Rough figures, taken from calculations and perturbed at random.

The entry for the (Sc_Hf + Zr_Hf) complex in monoclinic hafnium oxide records the approximate HSE06 binding energy (positive = bound) for neutral defects as about -0.2 eV.
If you need the binding energy (positive = bound) for neutral defects for the (Hf_Zr + O_i) complex in monoclinic zirconia (P2_1/c, no. 14), approximate HSE06 gives 0.08 eV.
As for B on Ge's site next to B on Ge's site in zinc-blende SiGe (F-43m, an ordered alloy), the binding energy (positive = bound) for neutral defects with approximate HSE06 comes out at about -0.03 eV.
Approximate HSE06 predicts the binding energy (positive = bound) for neutral defects for a vanadium-on-Si substitution adjacent to interstitial C in 4H-silicon carbide (P6_3mc, no. 186) to be 2.28 eV.
For a system consisting of Al on Zn's site next to Cu on Zn's site in wurtzite ZnO (P63mc), the approximate HSE06 binding energy (positive = bound) for neutral defects is about 0.76 eV.
For the (Al_In + Mg_In) complex in bixbyite indium oxide (Ia-3, no. 206), approximate HSE06 gives the binding energy (positive = bound) for neutral defects as about 0.52 eV.
The approximate HSE06 prediction for the binding energy (positive = bound) for neutral defects of F on O's site next to In on Ga's site in beta-Ga2O3 (C2/m) is about 0.19 eV.
With exchange and correlation described by approximate HSE06, the binding energy (positive = bound) for neutral defects for the (Mg_C + C_i) complex in diamond (carbon) (remark: Mg_C–C_i(0) has rearranged away from the named sites) is about 4.8 eV.
According to approximate HSE06, the binding energy (positive = bound) for neutral defects for the (S_As + V_In) complex in CuAu-I ordered In0.5Ga0.5As (P-4m2, no. 115, ordered arrangement of the alloy atoms) (remark: v_In can rearrange into a lower defect) equals about 1.0 eV.
As for Ge on Y's site next to a vacancy of O in cubic Y2O3 (Ia-3), the binding energy (positive = bound) for neutral defects with approximate HSE06 comes out at about 2.1 eV.
